Estimated by a model fitted to DFT

With ML-r2SCAN+rVV10, we obtain for a Mn2Au(001) (I4/mmm)/NbIr3(110) (Pm-3m) junction a work of separation of 4.8 J/m².
Calculations on a MoB2(01-12) (R-3m)/LaCu2(10-10) (P6/mmm) junction with ML-r2SCAN+rVV10 yield a work of separation of 3.45 J/m².
With ML-r2SCAN+rVV10, we obtain for Cr(110) on SiC(10−10) (4H structure) (remark: this method failed its lab check) a work of separation of 3.45 J/m².
With ML-r2SCAN+rVV10, we obtain for Pmn21 WTe2(001) on I4/mcm Ta5Si3(101) a work of separation of 1.51 J/m².
Calculations on a Ni2In3(0001) (P-3m1)/SrTl(111) (Pm-3m) junction with ML-r2SCAN+rVV10 yield a work of separation of 1.8 J/m².
With ML-r2SCAN+rVV10, we obtain for P21/c MoO2(10-1) on I4/mmm NbGa3(101) a work of separation of 2.53 J/m².
With ML-r2SCAN+rVV10, we obtain for a ZnAl2O4(110) (Fd-3m)/Na2PtO2(001) (Immm) junction a work of separation of 1.49 J/m².
Calculations on a NbGa3(001) (I4/mmm)/Hf5Te4(110) (I4/m) junction with ML-r2SCAN+rVV10 yield a work of separation of 1.61 J/m².
Calculations on an Ir3Si(001) (I4/mcm)/TbZn(100) (Pm-3m) junction with ML-r2SCAN+rVV10 yield a work of separation of 5.03 J/m².
With ML-r2SCAN+rVV10, we obtain for Ba(110) deposited on wurtzite-type ZnO(10−10) (remark: this method failed a lab check: a work of adhesion's change between two substrates) a work of separation of 1.54 J/m².
With ML-r2SCAN+rVV10, we obtain for a MgI2(0001) (P-3m1)/MgO(100) (Fm-3m) junction a work of separation of 0.25 J/m².
With ML-r2SCAN+rVV10, we obtain for a NbIr(101) (P4/mmm)/Sn(100) (I41/amd) junction a work of separation of 2.79 J/m².